amorphous Si54N38H8 at 2.403 g/cm³ by ML-r²SCAN+rVV10 (remark: a learned potential made the glass) => Young modulus 145 GPa
non-crystalline CaSiZrOxNy (Ca:Si:Zr = 46:42:12, O:N = 72:28) by ML-r²SCAN+rVV10 (remark: a learned potential made the glass) => Young modulus 95 GPa
amorphous Al72Si23Zr5 oxide by ML-r²SCAN+rVV10 (remark: a learned potential made the glass) => Young modulus 130 GPa
amorphous Te81La19 oxide by ML-r²SCAN+rVV10 (remark: a learned potential made the glass) => Young modulus 44 GPa
non-crystalline Hf0.61Al0.26Ta0.13O1.935 by ML-r²SCAN+rVV10 (remark: a learned potential made the glass) => Young modulus 146 GPa
non-crystalline Zr0.54Ti0.46O2 by ML-r²SCAN+rVV10 (remark: a learned potential made the glass) => Young modulus 133 GPa
amorphous Al66Sr23Mg11 oxynitride with 5% N by ML-r²SCAN+rVV10 (remark: a learned potential made the glass) => Young modulus 105 GPa
non-crystalline Ag0.22Al0.05Ge0.08S0.65 by ML-r²SCAN+rVV10 (remark: a learned potential made the glass) => Young modulus 30 GPa
non-crystalline SiAlOxNy (Si:Al = 51:49, O:N = 55:45) by ML-r²SCAN+rVV10 (remark: a learned potential made the glass) => Young modulus 176 GPa
non-crystalline Hf0.65Mg0.35O1.65 by ML-r²SCAN+rVV10 (remark: a learned potential made the glass) => Young modulus 145 GPa
non-crystalline SiNbOxNy (Si:Nb = 70:30, O:N = 63:37) by ML-r²SCAN+rVV10 (remark: a learned potential made the glass) => Young modulus 116 GPa
amorphous Ge5Te44S51 by ML-r²SCAN+rVV10 (remark: a learned potential made the glass) => Young modulus 16 GPa
a-Ni0.51Co0.49 by ML-r2SCAN meta-GGA (remark: a learned potential made the glass; the modulus is about 15% above a fully relaxed glass's) => Young modulus 143 GPa
amorphous Te80Hf10Zn8Si2 oxide by ML-r²SCAN+rVV10 (remark: a learned potential made the glass) => Young modulus 50 GPa
non-crystalline Ti0.39Ta0.32Y0.29O2.015 by ML-r²SCAN+rVV10 (remark: a learned potential made the glass) => Young modulus 110 GPa
a-Ni0.78W0.13Zr0.09 by ML-r2SCAN meta-GGA (remark: a learned potential made the glass; the modulus is about 15% above a fully relaxed glass's) => Young modulus 137 GPa